Surrogate-model predictions

1. N-terminated TaN(10−12) (tungsten carbide structure)/Sb(0001) interface: ML-estimated r²SCAN+rVV10 (remark: this method has passed no lab check, and failed one on pairs that react) work of separation (WoS) 0.53 J/m²
2. LiBr(110) (Fm-3m)/NaO(10-10) (P-62m) stack: ML-estimated r²SCAN+rVV10 work of interfacial separation 0.85 J/m²
3. TaB2(10-12) (P6/mmm)/ZnCl2(010) (Pna21) stack: ML-estimated r²SCAN+rVV10 (remark: this method failed a lab check: work of separation) work of interfacial separation 1.72 J/m²
4. Ti3O(0001) (P-31c)/Li2O(111) (Fm-3m) stack: ML-estimated r²SCAN+rVV10 (remark: this method failed a lab check: work of separation) work of interfacial separation 1.06 J/m²
5. P42/mnm GeO2(100) on I4/mmm Rb2HgO2(101): ML-estimated r²SCAN+rVV10 work of interfacial separation 0.32 J/m²
6. TaN(100) (Fm-3m)/Cr3Si(110) (Pm-3n) stack: ML-estimated r²SCAN+rVV10 work of interfacial separation 4.37 J/m²
7. NaF(100) (Fm-3m)/Ca3GeO(121) (Imma) stack: ML-estimated r²SCAN+rVV10 work of interfacial separation 0.5 J/m²
8. YSi(010) (Cmcm)/Pt(110) (Fm-3m) stack: ML-estimated r²SCAN+rVV10 work of interfacial separation 5 J/m²
9. CuAu(110) (P4/mmm)/CoGe2(201) (Cmce) stack: ML-estimated r²SCAN+rVV10 work of interfacial separation 2.41 J/m²
10. Pm-3m LuMg(100) on P63/mmc Lu(10-10): ML-estimated r²SCAN+rVV10 work of interfacial separation 2.25 J/m²
11. Ru(0001) (P63/mmc)/Ta2C(01-11) (P-3m1) stack: ML-estimated r²SCAN+rVV10 work of interfacial separation 4.91 J/m²
12. Al(111) (Fm-3m)/TiS3(001) (P21/m) stack: ML-estimated r²SCAN+rVV10 (remark: this method failed a lab check: work of separation) work of interfacial separation 0.82 J/m²
13. Nb2AlC(10-10) (P63/mmc)/TiW(100) (Fd-3m) [bcc (100)] stack: ML-estimated r²SCAN+rVV10 work of interfacial separation 2.71 J/m²
14. Sc5Ge3(10-11) (P63/mcm)/SrMg2Sb2(0001) (P-3m1) stack: ML-estimated r²SCAN+rVV10 (remark: this method failed a lab check: work of separation) work of interfacial separation 1.3 J/m²
15. La2Zr2O7(110) (Fd-3m)/YF3(010) (Pnma) stack: ML-estimated r²SCAN+rVV10 work of interfacial separation 0.8 J/m²
16. CaIn2P2(0001) (P63/mmc)/SrZnF4(112) (I41/a) stack: ML-estimated r²SCAN+rVV10 work of interfacial separation 0.98 J/m²
17. ZrMo2(100) (Fd-3m)/ZnGa2Se4(100) (I-4) stack: ML-estimated r²SCAN+rVV10 (remark: this method failed a lab check: work of separation) work of interfacial separation 2.81 J/m²
18. YCo5(0001) (P6/mmm)/HfSe2(0001) (P-3m1) stack: ML-estimated r²SCAN+rVV10 (remark: this method failed a lab check: work of separation) work of interfacial separation 1.41 J/m²
19. Pnma GeS(100) on Cmcm KCuO2(010): ML-estimated r²SCAN+rVV10 work of interfacial separation 0.23 J/m²
20. CoPt(100) (P4/mmm)/Cu2CdGeTe4(001) (I-42m) stack: ML-estimated r²SCAN+rVV10 (remark: this method failed a lab check: work of separation) work of interfacial separation 2.23 J/m²
21. Fm-3m ThN(100) on F-43m GaAs(100): ML-estimated r²SCAN+rVV10 (remark: this method failed a lab check: work of separation) work of interfacial separation 1.83 J/m²
22. PtCoO2(11−20) (delafossite type)/Os(0001) interface: ML-estimated r²SCAN+rVV10 (remark: this method has passed no lab check, and failed one on pairs that react) work of separation (WoS) 3.04 J/m²
23. Pd7Se4(010) (P21212)/SrMg2As2(10-11) (P-3m1) stack: ML-estimated r²SCAN+rVV10 (remark: this method failed a lab check: work of separation) work of interfacial separation 1.55 J/m²
24. BaMg2Sb2(0001) (P-3m1)/SiO2(10-10) (P3221) stack: ML-estimated r²SCAN+rVV10 work of interfacial separation 1.96 J/m²
25. Cu2HgSiTe4(110) (I-42m)/CsGeI3(11-20) (R3m) stack: ML-estimated r²SCAN+rVV10 work of interfacial separation 0.3 J/m²
26. BaNbO3(100) (Pm-3m)/ZrTe2(0001) (P-3m1) stack: ML-estimated r²SCAN+rVV10 work of interfacial separation 1.14 J/m²
27. P63/mmc Zn(0001) on I4/mmm In(101): ML-estimated r²SCAN+rVV10 work of interfacial separation 0.97 J/m²
28. SrH2(001) (Pnma)/YOF(0001) (R-3m) stack: ML-estimated r²SCAN+rVV10 work of interfacial separation 0.71 J/m²
29. P6/mmm LaGa2(10-12) on Pm-3m TiRu(110): ML-estimated r²SCAN+rVV10 work of interfacial separation 2.95 J/m²
30. DyH2(111) (Fm-3m)/Ti5Al2C3(0001) (R-3m) stack: ML-estimated r²SCAN+rVV10 work of interfacial separation 2.52 J/m²
31. P4132 Ta3Al2C(110) on P63/mmc RhTe(10-10): ML-estimated r²SCAN+rVV10 work of interfacial separation 3.09 J/m²
32. P63/mmc Zr(0001) on Cmcm ZrSi2(010): ML-estimated r²SCAN+rVV10 work of interfacial separation 4.51 J/m²